amorphous Sb51Co37In12 oxide / ML-r2SCAN+rVV10 (remark: a learned potential made the glass) / ΔEf: -1.61 eV per atom
Ni3Zr on Al2O3, interfacial oxygen 7 nm⁻² / ML-r2SCAN meta-GGA (remark: a learned potential made the glass) / work of separation with slabs frozen at the interface geometry: 2.86 J m-2
hexagonal BaNb2MoO6 (P-62m) / ML-G0W0 with spin-orbit coupling / estimated band-gap energy: 2.26 eV
non-crystalline Si12Te10Se78 (at.%) / ML-r2SCAN+rVV10 (remark: a learned potential made the glass) / density ρ: 4.10 g/cc
Y3AsS3 (R3c) / ML-r2SCAN meta-GGA / electron effective mass: 0.60 mₑ
orthorhombic ScAlSe3 (Pnma) / ML-r2SCAN+rVV10 / electron effective mass: 1.62 mₑ
hexagonal LiYSi (P63/mmc), Si–Y exchange defect, charge: 0 / ML-r2SCAN meta-GGA / close anti-site pair energy: 6.16 eV
orthorhombic LaRhGa(210) slab (Pnma) / ML-DFT-LDA / electron work function: 3.48 eV